zirconium niobium arsenide (Zr3Nb2As4) [C2/m], (31-2)-oriented surface / ML-RPBE / Cl adsorption energy (RPBE) -1.9 eV
intermetallic Ca7Nd7Fe3Pt3 [P-1], (11-1)-oriented surface / ML-RPBE / OH adsorption energy (RPBE) -2.2 eV
Ba2BC2 [I4/mmm], (110)-oriented surface / ML-RPBE / CO adsorption energy (RPBE) -1.1 eV
intermetallic Mg4AgPd5Au7 [Amm2], (160)-oriented surface / ML-r2SCAN meta-GGA / NH3 adsorption energy (r2SCAN) -1.0 eV
intermetallic La3Co2TlSn6 [Cmmm], (151)-oriented surface / ML-RPBE / CO adsorption energy (RPBE) -1.8 eV
V4CN3 [P-6m2], (20-21) surface / ML-RPBE / CO adsorption energy (RPBE) -2.0 eV
rhodium platinum germanide (RhPtGe2) [P21/m], (010)-oriented surface / ML-RPBE / C adsorption energy (RPBE) 3.4 eV
intermetallic ZrRh2Mn [P4/mmm], (111)-oriented surface / ML-RPBE / CO adsorption energy (RPBE) -1.6 eV
TmPtIn4 [P42/nbc], (110) surface / ML-RPBE / H adsorption energy (RPBE) -0.1 eV
Sn3AsS2 [Immm], (101)-oriented surface / ML-RPBE / OH adsorption energy (RPBE) 0.3 eV
silver aluminum germanide (Ag3AlGe2) [P63/mmc], (11-21)-oriented surface / ML-r2SCAN meta-GGA / OH adsorption energy (r2SCAN) -0.9 eV
ZrC [Fm-3m], (100) surface / an ML model of the study of adsorption in HSE06 (starting from r2SCAN's structures) / ΔE_O* (HSE06) 0.1 eV
intermetallic GdIrGa2 [Cmmm], (131)-oriented surface / an ML model of the study of adsorption in HSE06 (starting from r2SCAN's structures) / E_ads of OH (HSE06) -1.3 eV
tantalum osmium silicide (TaOsSi) [Pmma], (311)-oriented surface / an ML model of the study of adsorption in HSE06 (starting from r2SCAN's structures) / ΔE_H* (HSE06) -0.9 eV
lanthanum beryllium boride (La3Be2B4) [P-3m1], (10-11)-oriented surface / an ML model of the study of adsorption in HSE06 (starting from r2SCAN's structures) / ΔE_H* (HSE06) -1.0 eV
intermetallic Cu3Ga [Fm-3m], (110)-oriented surface / ML-RPBE / OOH adsorption energy (RPBE) 3.6 eV
intermetallic YNiMn2 [Immm], (105)-oriented surface / an ML model of the study of adsorption in HSE06+D4 (starting from r2SCAN's structures) / H adsorption energy (HSE06+D4) -1.0 eV
magnesium platinum boride (MgPtB4) [Pmma], (001)-oriented surface / an ML model of the study of adsorption in HSE06 (starting from r2SCAN's structures) / E_ads of H2O (HSE06) -0.9 eV
intermetallic IrZn3Be2 [Fmm2], (012)-oriented surface / ML-r2SCAN meta-GGA / Cl adsorption energy (r2SCAN) -1.8 eV
tungsten arsenide (W3As2) [P4/mbm], (201)-oriented surface / ML-BEEF-vdW, on RPBE's structures / adsorption energy ΔE_H calculated with the BEEF-vdW functional -0.6 eV
intermetallic Ag2Au5Zn5 [C2/m], (20-1)-oriented surface / an ML model of the study of adsorption in HSE06 (starting from r2SCAN's structures) / E_ads of OH (HSE06) 0.1 eV
magnesium gallium silicide (Mg6GaSi2) [P-3m1], (01-11)-oriented surface / an ML model of the study of adsorption in HSE06 (starting from r2SCAN's structures) / E_ads of HCOO (HSE06) -2.7 eV
intermetallic MgRu2Sn2 [P4/mbm], (111)-oriented surface / ML-RPBE / CO adsorption energy (RPBE) -2.1 eV
intermetallic Sm3Ni2Co7 [R-3m], (0001)-oriented surface / ML-RPBE / O adsorption energy (RPBE) -1.2 eV